Surrogate-model predictions

| Crystal | Space group | Case | Theory | Remark | Result |
|---|---|---|---|---|---|
| SiGe, ordered as zinc blende (the real alloy is random) | - | Ag on Si's site next to Be on Si's site | ML-HSE06 | - | binding energy associated with Ag_Si(+1) + Be_Si(-2) → Ag_Si–Be_Si(-1) 0.62 eV |
| silicon | - | interstitial K beside Sc in place of one Si atom | ML-predicted HSE06 | - | binding energy (positive if they attract) (Sc_Si(-1) + K_i(+1) → Sc_Si–K_i(0)) 0.71 eV |
| hexagonal La2O3 | - | molybdenum replacing a lanthanum atom paired with strontium in place of one lanthanum atom | ML-HSE06 | - | binding energy for all-neutral constituents 3.64 eV |
| monoclinic HfO2 | - | interstitial N with Li substituting for Hf as its nearest neighbour | ML-HSE06 | - | complex binding energy for total charge 0 3.75 eV |
| wurtzite GaN | P63mc | Ta substituting for Ga and H at an interstitial site side by side | estimated HSE06 | - | binding energy (Fermi level at the valence band's top) -0.74 eV |
| theta-Al2O3 | C2/m | Nb at a site normally held by Al with the Lu_Al substitutional defect as its nearest neighbour | ML-HSE06 | - | stabilization energy of the pair in Lu_Al(0) + Nb_Al(-1) → Lu_Al–Nb_Al(-1) 0.43 eV |
| monoclinic ZrO2 | - | complex of As on the O site and Cd substituting for Zr | estimated HSE06 | shallow levels aren't counted | location of ε(+3/+1) above the valence band edge 2.33 eV |
| zinc-blende GaAs | - | Ag replacing a Ga atom next to a Cl_i interstitial | ML-HSE06 | - | energy released by the reaction Ag_Ga(-1) + Cl_i(+1) → Ag_Ga–Cl_i(0) 0.73 eV |
| wurtzite ZnO | - | one Ge atom in place of a host Zn atom directly beside the Ni_i defect | ML-predicted HSE06 | shallow levels aren't counted | E_C − ε(+4/+3) 2.42 eV |
| MgO | Fm-3m | copper atom at an interstitial site beside substitutional fluorine on the oxygen sublattice | estimated HSE06 | shallow levels aren't counted | location of ε(+2/0) above the valence band edge 5.06 eV |
| 4H-SiC | - | nearest-neighbor pair of an extra, interstitial Ni atom and an extra, interstitial C atom | ML-predicted HSE06 | - | binding energy of the pair in charge state -1 1.59 eV |
| Y3Al5O12 | Ia-3d | migration of interstitial Br, garnet, charge +1 | ML-r2SCAN | - | migration barrier 1.09 eV |